Neural-network predictions.

ML-r²SCAN+U run on InLaTeO₆ (space group No. 19) finished: valence-band hole effective mass = 9.9 m₀
ML-r²SCAN+rVV10 with HSE06 band edges run on rhombohedral RbTmS₂ (0001)/tetragonal Zn₃P₂ (001) heterostructure (remark: 4f levels left out) finished: barrier height for holes going from RbTmS₂ to Zn₃P₂ = -0.62 eV
ML-HSE06 run on yttrium orthovanadate (YVO₄) (space group No. 63), Si substituting for vanadium (remark: further charges may be stable) finished: acceptor ionization energy (0/-) = 1.19 eV
ML-r²SCAN run on rubidium gallium telluride RbGaTe₂ (space group No. 140), (110) surface plane finished: ionization potential (IP) = 3.15 eV
ML-r²SCAN+rVV10 with HSE06 band edges run on thallium barium selenide Tl₂BaSe₂ (space group No. 166), antisite Se on the Tl sublattice (remark: further charges may be stable) finished: trap level Et − Ev (+/0) = 0.32 eV
ML-r²SCAN+rVV10 run on monolayer Sb2Te3 on NiSi2(111) finished: ideal work of separation (unrelaxed) = 0.59 J/m^2
ML-r²SCAN with HSE06 band edges run on silver beryllium gallium selenide AgBeGaSe₃ (space group No. 8), Se vacancy, growth conditions giving the lowest defect formation energy (remark: further charges may be stable) finished: defect formation energy E^f for a mid-gap Fermi level = 1.47 eV
ML-r²SCANh run on BaCdC₂O₆ (space group No. 148) finished: formation enthalpy = -1.97 eV atom⁻¹